Rough figures, taken from calculations and perturbed at random

{"compound": "polar orthorhombic hafnium oxide", "space_group": "Pca2₁", "system": "Si–Mg defect pair (SiHf–MgHf)", "method": "approximate DFT-HSE06", "remark": "the host may rearrange around Mg_Hf–Si_Hf(0)", "(0/2-) thermodynamic transition level above the valence band edge [eV]": 1.83}
{"compound": "theta-alumina", "system": "H–Mg defect pair (Hᵢ–Mg(Al))", "method": "approximate DFT-HSE06", "(0/2-) thermodynamic transition level above the valence band edge [eV]": 4.9}
{"compound": "baddeleyite (zirconia)", "system": "vacancy–Ta defect pair (VZr–TaZr)", "method": "approximate DFT-HSE06", "remark": "the host may rearrange around Ta_Zr–v_Zr(0)", "(0/3-) thermodynamic transition level above the valence band edge [eV]": 1.72}
{"compound": "wurtzite gallium nitride", "system": "Mn incorporated on the Ga sublattice (MnGa)", "method": "approximate DFT-HSE06", "(2+/+) thermodynamic transition level above the valence band edge [eV]": 0.27}
{"compound": "sinoite (disilicon dinitride oxide)", "system": "F–B defect pair (FO–BSi)", "method": "approximate DFT-HSE06", "remark": "B_Si–F_O(-2) is lower with its parts further apart; the host may rearrange around B_Si–F_O(-2)", "(0/2-) thermodynamic transition level above the valence band edge [eV]": 6.68}
{"compound": "HfZrO4", "space_group": "Pc", "system": "La on Zr's site next to N on O's site, an ordered alloy", "method": "approximate DFT-HSE06", "remark": "La_Zr–N_O(+4) has rearranged away from the named sites; La_Zr–N_O(+4) may not be converged", "(4+/2+) thermodynamic transition level above the valence band edge [eV]": 1.15}